Surrogate-model predictions for real and hypothetical materials:

[ML-r²SCAN] hexagonal Ru (space group P6_3/mmc), Ge at infinite dilution: solution enthalpy referenced to the pure solute element = 0.22 eV
[ML-r²SCAN+rVV10] a-Ga–Sn–O (24.7 at.% Ga, 12.7 at.% Sn and 62.5 at.% O) (remark: a learned potential made the glass): ΔE_form = -1.90 eV atom⁻¹
[ML-r²SCAN+rVV10] a-GeTeSe (atomic ratio Ge:Te:Se = 35:43:22) (remark: a learned potential made the glass): density ρ = 5.09 g/cc
[ML-r²SCAN+rVV10] Fm-3m CoSi2(111) on P212121 BaGeO3(001) (remark: this method failed a lab check): separation work = 0.93 J m-2
[ML-r²SCAN] HfPaMnFe (space group F-43m): plasma frequency = 4.37 eV
[ML-r²SCAN with HSE06 band edges] orthorhombic Cr2BaO6 (space group Cmcm), F dopant on an O site, in the growth regime where the defect forms most readily (remark: further charges may be stable): formation energy with the Fermi level at midgap = 0.70 eV
[ML-r²SCAN] rhombohedral Co3PtMg2 (space group R-3m): plasma frequency = 4.95 eV
[ML-r²SCAN] amorphous SiO2/HfO2 with a mixed-oxide dipole layer (50% Al, 50% Ti) (remark: a learned potential made the glass; this method failed a lab check; the HfO2 is largely crystalline): ΔVth = 0.081 V
[ML-r²SCAN+U] rhombohedral PdMnSr2O6 (space group R-3), evaluated at temperature T = 300 K: isotope-pure lattice thermal conductivity (LTC) = 2.55 W/m·K
[ML-r²SCAN] orthorhombic HfV3 (space group Cmcm): formation energy from the elements = 0.03 eV atom⁻¹
[ML-r²SCAN+rVV10 with HSE06 band edges] HfN(100)–1L WSSe (S side down) interface (remark: this method failed a lab check): ΦBn = 0.37 eV
[an ML model of a learned potential] amorphous Mg71Si21Ta8 oxide: density ρ = 3.55 g/cc
[ML-r²SCAN] amorphous CoScP alloy (atomic ratio Co:Sc:P = 63:14:23) (remark: a learned potential made the glass; the modulus is about 15% above a fully relaxed glass's): E = 153 GPa
[ML-r²SCAN+rVV10] bcc Cr(100)/cubic NdSe(100) stack (remark: this method failed a lab check): separation work = 1.37 J m-2
[ML-r²SCAN+D3] amorphous As13Ge6Te45Se36 (remark: a learned potential made the glass): energy of formation per atom = 0.04 eV atom⁻¹
[ML-r²SCAN] monoclinic B7O6N3(31-3) surface (space group Cm), from the bulk band edges: VBM depth below vacuum = 7.33 eV
[ML-r²SCAN] monoclinic Mn16O15N(100) surface (space group Cm): VBM depth below vacuum = 3.69 eV
[ML-r²SCAN with HSE06 band edges] CrInGe8Se8S2 (space group Ibca), P on S's site (remark: further charges may be stable): charge-state transition level (−/0) referenced to the VBM = 0.04 eV
[ML-r²SCAN] ScWY2 (space group R-3m), (10-14) surface: γ_surf = 1.07 J m-2
[ML-r²SCAN+rVV10] Sc2SnC (space group P63/mmc), (10-10) surface: γ_surf = 1.43 J m-2
[ML-GGA-PBEsol] tetragonal ThCr4Y11N20 (space group I-4): bulk elastic modulus = 163 GPa
[ML-r²SCAN+rVV10] cubic La2O3(110)/tetragonal CuInSe2(001) stack (remark: this method failed a lab check): separation work = 0.95 J m-2
[ML-HSE] tetragonal Ta3Te (space group P4/nmm): predicted band gap = 0.00 eV
[ML-r²SCAN on a learned potential's paths] orthorhombic FeNiSiO4 (space group P2_12_12_1), O diffusion via vacancies, ion charge: -2, path: the easiest: migration barrier = 0.84 eV